- Pm-3m SrTl(111) on P42/mnm MnF2(100): ML-r2SCAN+rVV10 (remark: this method failed a lab check) W_sep 1.04 J m-2
- hexagonal WC(10-11)/cubic BAs(110): ML-r2SCAN+rVV10 (remark: this method failed a lab check) W_sep 2.81 J m-2
- fcc Au(111)/stannite Cu2CdSnTe4(001): ML-r2SCAN+rVV10 (remark: this method failed a lab check) W_sep 0.96 J m-2
- Cmc21 Bi2GeO5(100) on P63/mmc MoSe2(0001): ML-r2SCAN+rVV10 (remark: this method failed a lab check) W_sep 0.33 J m-2
- Fm-3m CaO(100) on Fm-3m KI(100): ML-r2SCAN+rVV10 (remark: this method failed a lab check) W_sep 0.27 J m-2
- C2/m CuAl(001) on P-4m2 AlInAs2(001) [zincblende (100)]: ML-r2SCAN+rVV10 (remark: this method failed a lab check) W_sep 1.52 J m-2
- trigonal SrGeTeO6(11-20)/cubic Gd2O3(110): ML-r2SCAN+rVV10 (remark: this method failed a lab check) W_sep 1.87 J m-2
- fcc Co(100)/hexagonal Co(0001): ML-r2SCAN+rVV10 (remark: this method failed a lab check) W_sep 4.83 J m-2
- hexagonal Ho(0001)/cubic ZrRu(110): ML-r2SCAN+rVV10 (remark: this method failed a lab check) W_sep 3.33 J m-2
- cubic Ir(110)/orthorhombic Sr2Ge(100): ML-r2SCAN+rVV10 (remark: this method failed a lab check) W_sep 2.99 J m-2
- cubic CuBr(110)/tetragonal Ta4N5(001): ML-r2SCAN+rVV10 (remark: this method failed a lab check) W_sep 0.96 J m-2
- tetragonal Sn(110)/cubic GaAs(110): ML-r2SCAN+rVV10 (remark: this method failed a lab check) W_sep 0.89 J m-2
- tetragonal CuInSe2(101)/monoclinic InGa3N4(010) [wurtzite (11-20)]: ML-r2SCAN+rVV10 (remark: this method failed a lab check) W_sep 0.90 J m-2
- tetragonal CuAl2(110)/tetragonal SnO2(101): ML-r2SCAN+rVV10 (remark: this method failed a lab check) W_sep 2.86 J m-2
- β′-NbRu(111)/trigonal ZrS2(0001): ML-r2SCAN+rVV10 (remark: this method failed a lab check) W_sep 2.13 J m-2
- tetragonal ZrS(001)/trigonal Pr2O2Se(0001), fit 2: ML-r2SCAN+rVV10 (remark: this method failed a lab check) W_sep 0.76 J m-2
- body-centered tetragonal In(101)/orthorhombic Sr2In2O5(100): ML-r2SCAN+rVV10 (remark: this method failed a lab check) W_sep 2.02 J m-2
- orthorhombic Pb3O4(100)/trigonal La2O3(0001), fit 2: ML-r2SCAN+rVV10 (remark: this method failed a lab check) W_sep 0.85 J m-2
- hexagonal InN(0001)A/orthorhombic LaInO3(110): ML-r2SCAN+rVV10 (remark: this method failed a lab check) W_sep 2.21 J m-2
- scheelite-type ZrGeO4(001)/orthorhombic Sb2S3(100), fit 2: ML-r2SCAN+rVV10 (remark: this method failed a lab check) W_sep 0.33 J m-2
- R-3m Pt2Te3(0001) on Pm-3m BaSnO3(110): ML-r2SCAN+rVV10 (remark: this method failed a lab check) W_sep 0.41 J m-2
- cubic TiW(100) [bcc (100)]/cubic YPt3(111): ML-r2SCAN+rVV10 (remark: this method failed a lab check) W_sep 4.08 J m-2
- Cmcm Gd3NbO7(111) on Imma Zn2SnO4(001) [spinel (100)]: ML-r2SCAN+rVV10 (remark: this method failed a lab check) W_sep 1.95 J m-2
- rhombohedral MoB2(10-14)/hexagonal TaB2(10-12): ML-r2SCAN+rVV10 (remark: this method failed a lab check) W_sep 4.28 J m-2
- rock-salt NaI(110)/cubic Si(100): ML-r2SCAN+rVV10 (remark: this method failed a lab check) W_sep 0.55 J m-2
- orthorhombic P(010)/tetragonal BaSrTi2O6(100) [perovskite (110)]: ML-r2SCAN+rVV10 (remark: this method failed a lab check) W_sep 0.37 J m-2
- cubic ScNiSb(110)/tetragonal Cu2ZnGeSe4(101): ML-r2SCAN+rVV10 (remark: this method failed a lab check) W_sep 1.62 J m-2
- orthorhombic FeAl6(001)/tetragonal MgAs4(101): ML-r2SCAN+rVV10 (remark: this method failed a lab check) W_sep 1.49 J m-2
- hexagonal NiAs(10-10)/rhombohedral LaAlO3(10-14): ML-r2SCAN+rVV10 (remark: this method failed a lab check) W_sep 0.76 J m-2
- cubic KCl(110)/ferroelectric orthorhombic HfO2(100): ML-r2SCAN+rVV10 (remark: this method failed a lab check) W_sep 0.58 J m-2
- I41/amd Sn(100) on I41/amd LuPO4(100): ML-r2SCAN+rVV10 (remark: this method failed a lab check) W_sep 0.48 J m-2
- cubic TiPtGe(100)/monoclinic ZnSiO3(100): ML-r2SCAN+rVV10 (remark: this method failed a lab check) W_sep 1.90 J m-2